- MoNbKO₆ (P3): ML-r2SCAN shear elastic modulus 24.6 GPa
- AgBi3S2O3 (P-1), O migration by the vacancy mechanism, charge: -2, path: the easiest: ML-r2SCAN on a learned potential's paths migration barrier 0.44 eV
- Ge₈H₁₆MnN₆O₈ (P2₁/c): ML-r2SCAN+rVV10 predicted band-gap energy 2.08 eV
- Pm-3m LuPd(110) on F-43m GaN(110): ML-r2SCAN+rVV10 (remark: this method failed a lab check) work of separation 2.46 J/m²
- CuYO₂F₂ (P3̄m1): ML-r2SCAN (remark: without LO-TO splitting) highest optical phonon frequency at Γ 669 cm⁻¹
- Pm-3m TbZn(100) on R-3m KErS2(10-14): ML-r2SCAN+rVV10 (remark: this method failed a lab check) work of separation 1.06 J/m²
- melt-quenched amorphous Co–Te–Se–S (60 at.% Co, 15 at.% Te, 3 at.% Se and 22 at.% S): ML-r2SCAN with HSE06's shift (remark: a learned potential made the glass; this method failed a lab check) predicted Tauc gap 2.28 eV
- Hf4MoC5 (I4/m), (110) surface: ML-r2SCAN vacuum work function 3.35 eV
- In0.625Al0.375As/Al0.625Ga0.375As0.4375Sb0.5625 on InP(110): ML-HSE06 with spin–orbit coupling (remark: this method failed a lab check) ΔEv (In₀.₆₂₅Al₀.₃₇₅As relative to Al₀.₆₂₅Ga₀.₃₇₅As₀.₄₃₇₅Sb₀.₅₆₂₅) -0.36 eV
- Fm-3m NbN(100) on F-43m SiC(100): ML-r2SCAN+rVV10 with HSE06 band edges (remark: this method failed a lab check) electron Schottky barrier 0.82 eV
- BAs (F-43m), Si on B's site: an ML model of the study of a defect (r2SCAN, against HSE06's band edges) (remark: further charges may be stable) mid-gap defect formation energy in the most favourable chemical-potential limit 1.84 eV
- Ga₆V₅Ta (P2/m): ML-PBEsol resistivity ρ at 300 K 39.0 μΩ-cm
- crystalline PtRu/a-ZrO₂ gate stack: ML-r2SCAN (remark: a learned potential made the glass) work of adhesion Wad for rigid separation 1.59 J/m²
- RbScMgF6 (P312): ML-HSE06 predicted band-gap energy 9.25 eV
- Ni2Co3W8 (P63mc): ML-r2SCAN shear elastic modulus 131 GPa
- ZnGa2Se4 (P21/m): ML-r2SCAN+rVV10 r2SCAN-BTE orientationally averaged lattice thermal conductivity at 300 K in the isotopically pure limit 5.3 W m⁻¹ K⁻¹
- melt-quenched amorphous scandium aluminum zirconium oxide (Al/(Sc+Al+Zr) = 0.39, Zr/(Sc+Al+Zr) = 0.2): ML-r2SCAN+rVV10 (remark: a learned potential made the glass) ρ 3.98 g/cc
- GaAsSb (Sb fraction 0.375)–InAlAs (In fraction 0.8125) heterointerface, coherently strained to (110)-oriented GaAs₀.₃₁₂₅Sb₀.₆₈₇₅: ML-HSE06 with spin–orbit coupling (remark: this method failed a lab check) ΔEv (GaAs₀.₆₂₅Sb₀.₃₇₅ relative to In₀.₈₁₂₅Al₀.₁₈₇₅As) 0.44 eV
- CaCd₂As₂(0001) (P3̄m1) on top of Tl₂PtCl₆(111) (Fm3̄m): ML-r2SCAN+rVV10 with HSE06 band edges ΔEv (CaCd₂As₂ relative to Tl₂PtCl₆) 2.29 eV
- (203̄)-oriented ZnCu₂Ni₂ surface (C2/m): ML-r2SCAN specific surface energy 1.74 J/m²
- (211)-oriented Nb₃Si₂ surface (P4/mbm): ML-RPBE RPBE ΔE_ads(*H) -0.89 eV
- CuSeO4 (Pnma): ML-r2SCAN+U+rVV10 compression modulus 69 GPa
- InAlYAs₂ (C2/c): ML-r2SCAN ε(0) 22.2
- C3H6N2O (I41/a), N on C's site, in the growth that favours it most: ML-r2SCAN with HSE06 band edges (remark: further charges may be stable) defect formation enthalpy with the Fermi energy at midgap 1.85 eV